Learned estimates of DFT results for materials that may not exist (not simulated directly).

crystal & space group & functional & mean atomic volume [Å^3/atom] \\
\hline
Nb$_2$Ti$_4$N$_5$F & C2/m, monoclinic & ML-r2SCAN meta-GGA & 10.5 \\